## ZnS/In0.4375Al0.375Ga0.1875P on GaAs(001)
ML-HSE06+SOC results
remark: this method failed a lab check
hole barrier from ZnS into In0.4375Al0.375Ga0.1875P: -0.69 eV